Estimated by a model fitted to DFT

[ML-predicted r2SCAN+rVV10] film of Co (10-10) [P63/mmc] on TiTc (100) [Pm-3m]: work of separation (WoS) = 4.24 J/m²
[ML-predicted r2SCAN+rVV10] film of HfSi2 (021) [Cmcm] on Hf5Al3N (10-10) [P63/mcm]: work of separation (WoS) = 3.2 J/m²
[ML-predicted r2SCAN+rVV10] V(110) on SiC(110) (zinc blende structure) (remark: this method failed its lab check): interfacial cleavage energy = 4.48 J/m²
[ML-predicted r2SCAN+rVV10] Fm-3m Ag(111) on I4/mcm Mo5Ge3(110): work of separation (WoS) = 2.5 J/m²
[ML-predicted r2SCAN+rVV10] film of YF3 (010) [Pnma] on KHoS2 (10-14) [R-3m]: work of separation (WoS) = 0.45 J/m²
[ML-predicted r2SCAN+rVV10] film of HfTe2 (0001) [P-3m1] on Nb4O5 (201) [P42/nmc]: work of separation (WoS) = 0.7 J/m²
[ML-predicted r2SCAN+rVV10] film of V6Si5 (010) [Ibam] on MgWO4 (110) [P2/c] (remark: this method failed a lab check: work of separation): work of separation (WoS) = 2.04 J/m²
[ML-predicted r2SCAN+rVV10] film of MoC (11-20) [P-6m2] on Ta5B6 (010) [Cmmm]: work of separation (WoS) = 4.79 J/m²
[ML-predicted r2SCAN+rVV10] film of Ir (100) [Fm-3m] on Cu2ZnGeSe4 (001) [I-42m] (remark: this method failed a lab check: work of separation): work of separation (WoS) = 2.15 J/m²
[ML-predicted r2SCAN+rVV10] P4/mbm Hf3Ge2(111) on Cmcm YSi(001): work of separation (WoS) = 2.59 J/m²
[ML-predicted r2SCAN+rVV10] film of YOF (0001) [R-3m] on Na4OI2 (001) [I4/mmm]: work of separation (WoS) = 0.18 J/m²
[ML-predicted r2SCAN+rVV10] film of PtP2 (110) [Pa-3] on Si (100) [Fd-3m]: work of separation (WoS) = 2.38 J/m²
[ML-predicted r2SCAN+rVV10] film of MoC (11-20) [P-6m2] on MoS2 (0001) [P63/mmc] (remark: this method failed a lab check: work of separation): work of separation (WoS) = 1.02 J/m²
[ML-predicted r2SCAN+rVV10] film of PrH2 (110) [Fm-3m] on LaGaO3 (100) [Pnma] (remark: this method failed a lab check: work of separation): work of separation (WoS) = 1.73 J/m²
[ML-predicted r2SCAN+rVV10] film of Y4C5 (100) [Pbam] on CuSbS2 (001) [Pnma] (remark: this method failed a lab check: work of separation): work of separation (WoS) = 1.53 J/m²
[ML-predicted r2SCAN+rVV10] P4132 Ta3Al2C(100) on I41/amd WB(001): work of separation (WoS) = 4.34 J/m²